Estimates from a network trained on simulations for materials that may not exist (not first-principles results):

[ML-HSE06 + spin-orbit coupling] In₀.₄₃₇₅Ga₀.₅₆₂₅As/In₀.₄₃₇₅Al₀.₅₆₂₅As heterojunction grown on GaAs(110) (remark: this method failed a lab check): conduction band step from the first layer to the second layer = 0.4 eV
[ML-HSE06 + spin-orbit coupling] Al₀.₇₅Ga₀.₂₅As/In₀.₅₆₂₅Al₀.₄₃₇₅As heterojunction grown on AlAs(001) (remark: this method failed a lab check): conduction band step from the first layer to the second layer = -0.2 eV
[ML-HSE06 + spin-orbit coupling] Zn0.375Cd0.625Se/In0.9375Ga0.0625P on InP(001) (remark: this method failed a lab check): conduction band step from the first layer to the second layer = 0.1 eV
[ML-HSE06 + spin-orbit coupling] In0.375Al0.25Ga0.375N/GaN on GaN(0001) (remark: this method failed a lab check): conduction band step from the first layer to the second layer = 0.7 eV
[ML-HSE06 + spin-orbit coupling] AlAs0.625P0.375/GaP0.5625Sb0.4375 on GaAs(001) (remark: this method failed a lab check): conduction band step from the first layer to the second layer = 0.5 eV
[ML-HSE06 + spin-orbit coupling] In0.75Al0.25P/Al0.625Ga0.375As on GaAs(110) (remark: this method failed a lab check): conduction band step from the first layer to the second layer = 0.2 eV
[ML-HSE06 + spin-orbit coupling] In₀.₀₆₂₅Al₀.₅Ga₀.₄₃₇₅Sb/MgS heterojunction grown on ZnTe(110) (remark: this method failed a lab check): conduction band step from the first layer to the second layer = -0.2 eV
[ML-HSE06 + spin-orbit coupling] In₀.₄₃₇₅Ga₀.₅₆₂₅As₀.₁₈₇₅P₀.₈₁₂₅/Si₀.₂₁₈₇₅Ge₀.₇₈₁₂₅ heterojunction grown on Ge(110) (remark: this method failed a lab check): conduction band step from the first layer to the second layer = -0.2 eV
[ML-HSE06 + spin-orbit coupling] CdS₀.₅Se₀.₅/Si₀.₇₅Ge₀.₂₅ heterojunction grown on Ge(110) (remark: this method failed a lab check): conduction band step from the first layer to the second layer = 0.3 eV
[ML-HSE06 + spin-orbit coupling] In0.5Al0.5As0.75Sb0.25/In0.6875Al0.25Ga0.0625As0.9375P0.0625 on InP(110) (remark: this method failed a lab check): conduction band step from the first layer to the second layer = -0.4 eV
[ML-HSE06 + spin-orbit coupling] Ge/Si0.46875Ge0.53125 on Si0.75Ge0.25(110) (remark: this method failed a lab check): conduction band step from the first layer to the second layer = -0.1 eV
[ML-HSE06 + spin-orbit coupling] In₀.₂₅Ga₀.₇₅As₀.₂₅Sb₀.₇₅/Al₀.₁₈₇₅Ga₀.₈₁₂₅As₀.₀₆₂₅Sb₀.₉₃₇₅ heterojunction grown on InAs(001) (remark: this method failed a lab check): conduction band step from the first layer to the second layer = 0.4 eV
[ML-HSE06 + spin-orbit coupling] Ge₀.₉₃₇₅Sn₀.₀₆₂₅/Si₀.₆₈₇₅Ge₀.₂₁₈₇₅Sn₀.₀₉₃₇₅ heterojunction grown on Si(001) (remark: this method failed a lab check): conduction band step from the first layer to the second layer = -0.3 eV
[ML-HSE06 + spin-orbit coupling] GaP₀.₃₇₅Sb₀.₆₂₅/CdSe₀.₈₁₂₅Te₀.₁₈₇₅ heterojunction grown on InAs(001) (remark: this method failed a lab check): conduction band step from the first layer to the second layer = -0.4 eV
[ML-HSE06 + spin-orbit coupling] GaP₀.₀₆₂₅Sb₀.₉₃₇₅/In₀.₆₂₅Al₀.₁₈₇₅Ga₀.₁₈₇₅As heterojunction grown on InP(001) (remark: this method failed a lab check): conduction band step from the first layer to the second layer = -0.7 eV
[ML-HSE06 + spin-orbit coupling] AlP/GaAs₀.₄₃₇₅P₀.₅₆₂₅ heterojunction grown on GaAs(001) (remark: this method failed a lab check): conduction band step from the first layer to the second layer = 0.6 eV
[ML-HSE06 + spin-orbit coupling] In₀.₁₂₅Ga₀.₈₇₅As/In₀.₁₂₅Al₀.₃₁₂₅Ga₀.₅₆₂₅As₀.₈₇₅Sb₀.₁₂₅ heterojunction grown on GaAs(110) (remark: this method failed a lab check): conduction band step from the first layer to the second layer = 0.3 eV
[ML-HSE06 + spin-orbit coupling] InAs₀.₉₃₇₅Sb₀.₀₆₂₅/Al₀.₁₈₇₅Ga₀.₈₁₂₅Sb heterojunction grown on In₀.₄₃₇₅Al₀.₅₆₂₅Sb(001) (remark: this method failed a lab check): conduction band step from the first layer to the second layer = 0.9 eV
[ML-HSE06 + spin-orbit coupling] In₀.₅₆₂₅Al₀.₂₅Ga₀.₁₈₇₅As/InP heterojunction grown on InAs(001) (remark: this method failed a lab check): conduction band step from the first layer to the second layer = 0.1 eV
[ML-HSE06 + spin-orbit coupling] In₀.₁₂₅Al₀.₃₁₂₅Ga₀.₅₆₂₅As/GaAs heterojunction grown on Zn₀.₉₃₇₅Cd₀.₀₆₂₅Se(001) (remark: this method failed a lab check): conduction band step from the first layer to the second layer = -0.2 eV
[ML-HSE06 + spin-orbit coupling] In₀.₅Al₀.₅As₀.₀₆₂₅P₀.₉₃₇₅/GaAs₀.₆₂₅P₀.₃₇₅ heterojunction grown on GaAs(110) (remark: this method failed a lab check): conduction band step from the first layer to the second layer = 0.0 eV
[ML-HSE06 + spin-orbit coupling] In₀.₉₃₇₅Ga₀.₀₆₂₅As₀.₁₈₇₅P₀.₈₁₂₅/ZnSe₀.₃₁₂₅Te₀.₆₈₇₅ heterojunction grown on InAs(110) (remark: this method failed a lab check): conduction band step from the first layer to the second layer = 0.8 eV
[ML-HSE06 + spin-orbit coupling] InAs₀.₅Sb₀.₅/Al₀.₉₃₇₅Ga₀.₀₆₂₅Sb heterojunction grown on InAs(001) (remark: this method failed a lab check): conduction band step from the first layer to the second layer = 1.1 eV
[ML-HSE06 + spin-orbit coupling] In0.5Ga0.5As0.5P0.5/Al0.1875Ga0.8125As0.875P0.125 on GaAs(110) (remark: this method failed a lab check): conduction band step from the first layer to the second layer = 0.2 eV
[ML-HSE06 + spin-orbit coupling] Hg₀.₀₆₂₅Cd₀.₉₃₇₅S/Hg₀.₅Cd₀.₅S₀.₈₁₂₅Te₀.₁₈₇₅ heterojunction grown on In₀.₁₂₅Ga₀.₈₇₅As(001) (remark: this method failed a lab check): conduction band step from the first layer to the second layer = -0.5 eV
[ML-HSE06 + spin-orbit coupling] GaSb/In0.0625Al0.4375Ga0.5Sb on GaSb(001) (remark: this method failed a lab check): conduction band step from the first layer to the second layer = 0.4 eV
[ML-HSE06 + spin-orbit coupling] GaAs/In₀.₃₇₅Al₀.₃₁₂₅Ga₀.₃₁₂₅As heterojunction grown on Ge(110) (remark: this method failed a lab check): conduction band step from the first layer to the second layer = 0.0 eV
[ML-HSE06 + spin-orbit coupling] In₀.₅₆₂₅Al₀.₁₈₇₅Ga₀.₂₅As/GaAs heterojunction grown on GaSb(001) (remark: this method failed a lab check): conduction band step from the first layer to the second layer = 0.0 eV
[ML-HSE06 + spin-orbit coupling] In0.1875Ga0.8125As0.1875Sb0.8125/In0.5Ga0.5As on In0.375Ga0.625As(001) (remark: this method failed a lab check): conduction band step from the first layer to the second layer = -0.6 eV
[ML-HSE06 + spin-orbit coupling] Al₀.₈₁₂₅Ga₀.₁₈₇₅Sb/ZnSe heterojunction grown on ZnTe(001) (remark: this method failed a lab check): conduction band step from the first layer to the second layer = -0.8 eV
[ML-HSE06 + spin-orbit coupling] InAs₀.₇₅P₀.₂₅/InAs₀.₁₂₅P₀.₈₇₅ heterojunction grown on In₀.₃₇₅Al₀.₆₂₅As(001) (remark: this method failed a lab check): conduction band step from the first layer to the second layer = 0.3 eV
[ML-HSE06 + spin-orbit coupling] Al₀.₆₈₇₅Ga₀.₃₁₂₅N/In₀.₀₆₂₅Ga₀.₉₃₇₅N heterojunction grown on AlN(0001) (remark: this method failed a lab check): conduction band step from the first layer to the second layer = -1.1 eV